Estimates from a network trained on simulations for known or invented materials (not simulated directly):

ML-DFT (r2SCAN) predicts that crystalline HfIrC2 on amorphous HfO2 with 4.5 O/nm² between them (remark: a learned potential made the glass) has a work of separation W_sep without relaxation of 3.5 J m-2.